# Approximate values from a learned model for real and hypothetical materials (not calculations)

[an ML model of a learned potential] amorphous Ga65Al20La15 oxide: density = 4.4 g/cm³
[an ML model of a learned potential] a-Si0.87Mg0.07Ti0.06O1.93: density = 2.2 g/cm³